{"compound": "amorphous Si43As24Se33", "method": "ML-r²SCAN with HSE06's shift", "remark": "a learned potential made the glass; this method failed a lab check", "predicted Tauc optical gap [eV]": 1.7}
{"compound": "junction between In0.25Ga0.75As and In0.125Al0.0625Ga0.8125As, pseudomorphic on GaP(001)", "method": "ML-HSE06 with spin–orbit coupling", "remark": "this method failed a lab check", "conduction-band offset (In0.125Al0.0625Ga0.8125As minus In0.25Ga0.75As) [eV]": 0.1}
{"compound": "SrCa2GeS4", "space_group": "P2_1/c", "system": "Sr-on-S antisite (Sr_S)", "method": "ML-HSE06", "remark": "further charges may be stable", "ε(0/-1) − Ev [eV]": 2.1}
{"compound": "Zn2GaNi6Pd2Au", "space_group": "I222", "method": "ML-r²SCAN", "plasma frequency [eV]": 4.0}